Estimates, from a fitted model

Columns: ML-estimated linear thermal expansion coefficient [10⁻⁶/K]; ML-estimated thermal conductivity [W/mK]; ML-estimated shear modulus G [GPa]; ML-estimated enthalpy of formation ΔH_f [eV per atom]; ML-estimated incompressibility [GPa]
SmGeB2 is 9.7 20 90 -0.62 130
Cd3N2 (Ia-3) is 14.0 6.8 41.0 0.26 110
Rb11Te3 is 47.7 5.5 2.31 -0.66 5.7
PtSi2 is 9.8 30 70 -0.44 170
CaCdSe2O7 is 15.1 1.9 28.7 -1.57 61
Ti0.1Nb0.9N is 6.9 21 169 -1.26 300
Sr0.8Pb0.2O is 14.4 1.8 50.1 -2.64 90
MnS2O0.01H0.02 is 14.5 3.4 35.1 -0.70 64
Y4Ge3 (I-43d) is 11.6 1.8 43.7 -0.97 77
ZrZnSb2 is 11.6 14 38.2 -0.53 74
Li0.98Fe0.19Co0.81O2 is 13.0 5.8 79 -1.75 150
Ir0.74Re0.26 is 5.6 65 234 -0.19 360
MgSr2Lu2Si4O14 is 7.8 2.6 61 -3.45 120
tetragonal Ba2GeMoO6 (I4/m, tetragonal) is 9.7 3.4 70 -2.60 150
cubic SrBe13 (Fm-3c, cubic) is 9.5 40 97 -0.04 100
Li5NbO5 is 16.9 2.7 62 -2.51 90
Ni2AlNbO6 is 9.2 3.8 91 -2.37 190